Properties predicted by machine learning:

compound	symmetry	method	estimated minimum vertical gap between the valence and conduction bands [eV]
BaSnS₂	#14	ML-HSE06	2.3